Estimated by a model fitted to DFT

Compound  Method  Ideal work of separation (W_sep) [J/m^2]
I4/mcm Ta5Ge3(110) on Cmcm Pd3S(110)  surrogate r²SCAN+rVV10  4.3